Estimated by a model fitted to DFT

molybdenum (110) [Im-3m] grown on molybdenum phosphide (10-11) [P-6m2]
functional: estimated r2SCAN+rVV10
work of separation: 4.75 J/m²

titanium dioxide (101) [I41/amd] grown on dicalcium silicate (010) [Pnma]
functional: estimated r2SCAN+rVV10
work of separation: 1.27 J/m²

Cmcm ScGe(001) on Pnma Cr3C(011)
functional: estimated r2SCAN+rVV10
work of separation: 3.55 J/m²

FeNi3 (110) [Pm-3m] grown on strontium molybdate (112) [I41/a]
functional: estimated r2SCAN+rVV10
remark: this method failed a lab check: work of separation
work of separation: 1.24 J/m²